Estimates from a network trained on simulations for possibly hypothetical materials.

ML-r2SCAN+rVV10 gives Si0.47Al0.29Mg0.14Ti0.1O1.71 glass (remark: a learned potential made the glass) a formation energy of -3.05 eV/atom.
ML-r2SCAN+rVV10 predicts that amorphous Pb91Y9 oxide (remark: a learned potential made the glass) has a formation energy of -1.45 eV/atom.
ML-r2SCAN+rVV10 gives Te0.83Si0.1Al0.07 glass (remark: a learned potential made the glass) a formation energy of 0.00 eV/atom.
ML-r2SCAN+rVV10 predicts that amorphous Si19Se43Te38 (remark: a learned potential made the glass) has a formation energy of -0.15 eV/atom.
ML-r2SCAN+rVV10 predicts that Ca0.36Al0.34Sc0.3O1.32 glass (remark: a learned potential made the glass) has a formation energy of -3.41 eV/atom.
ML-r2SCAN+rVV10 predicts that amorphous Hf67Fe15Y10Ti8 oxide (remark: a learned potential made the glass) has a formation energy of -3.52 eV/atom.
ML-r2SCAN+rVV10 gives Ti0.72Si0.15Ta0.13O2.06 glass (remark: a learned potential made the glass) a formation energy of -3.19 eV/atom.
ML-r2SCAN+rVV10 predicts that a-B$_{2}$O$_{3}$–SiO$_{2}$–Sc$_{2}$O$_{3}$ (51.3 mol% B$_{2}$O$_{3}$, 31.9 mol% SiO$_{2}$, 16.8 mol% Sc$_{2}$O$_{3}$) (remark: a learned potential made the glass) has a formation energy of -2.86 eV/atom.
ML-r2SCAN+rVV10 predicts that Si0.5Al0.4Y0.1O1.75 glass (remark: a learned potential made the glass) has a formation energy of -3.13 eV/atom.
ML-r2SCAN+rVV10 gives Zn0.44Mg0.28La0.28O1.14 glass (remark: a learned potential made the glass) a formation energy of -2.56 eV/atom.
ML-r2SCAN+rVV10 gives lanthanum oxynitride glass (LaO0.6N0.6) (remark: a learned potential made the glass) a formation energy of -2.41 eV/atom.
ML-r2SCAN+rVV10 predicts that amorphous Ti68Ge19Nb13 oxide (remark: a learned potential made the glass) has a formation energy of -2.92 eV/atom.